These notes report only estimates from a machine-learned model of what the named methods would give, not calculations or measurements. Some random noise has been added.

ML-estimated HSE06 predicts the complex binding energy (sum of the two neutral formation energies minus that of the neutral pair) for a pair of adjacent defects in SiGe comprising B at a site normally held by Si and Pt occupying one Ge site to be -0.2 eV.
According to ML-estimated HSE06, the binding energy (neutral pair relative to its separate neutral parts, positive if bound) for SiGe (F-43m) with the Nb_i defect sitting right next to Cu on the Ge sublattice equals 2.2 eV.
The binding energy (neutral pair relative to its separate neutral parts, positive if bound) obtained with ML-estimated HSE06 for SiGe, ordered as zinc blende (the real alloy is random) with the O-on-Ge substitution sitting right next to one Pd atom in place of a host Ge atom is 0.84 eV.
Our ML-estimated HSE06 estimate of the incremental binding energy (separate cluster and interstitial minus the combined complex, all neutral) for the complex formed when an extra Ni atom between lattice sites joins a dopant-vacancy complex of composition Ge4V in silicon is 3.38 eV.
The ML-estimated HSE06 prediction for the pair dissociation energy (energy needed to split the neutral pair into isolated neutral defects) of SiGe with a single O interstitial sitting right next to an extra Co atom between lattice sites is 0.80 eV.
ML-estimated HSE06 | Si (Fd-3m) containing S on the Si sublattice and a single Ru atom replacing Si as nearest neighbours | binding energy (cost of moving the two defects far apart, all species neutral) | 1.9 eV
The ML-estimated HSE06 result for the neutral-state binding energy of an extra Ru atom between lattice sites with In substituting for Si as its nearest neighbour in SiGe is about 1.6 eV.
ML-estimated HSE06 pair binding energy (energy of the isolated neutral defects minus that of the neutral pair) for the 1NN complex of the Ni_Ge substitutional defect with Ba occupying one Ge site in germanium: 1.4 eV.
